Estimated by a model fitted to DFT

Ga2O3 (space group C2/m), Mo migration by the interstitial mechanism, β-phase, charge 0 by ML-predicted HSE06 -> migration barrier 0.94 eV
monoclinic HfO2, diffusion of the Cd_Hf-Vac_Hf complex, charge state -6 by ML-estimated r2SCAN -> migration barrier 2.49 eV
AlAs (space group F-43m), W migration by the vacancy mechanism, zinc-blende, on Al's site, paired with a vacancy of Al, charge 0 by estimated r2SCAN -> migration barrier 2.12 eV
zinc-blende GaSb, interstitial platinum (Pt_i) diffusion, charge state 0 by surrogate r2SCAN -> migration barrier 0.56 eV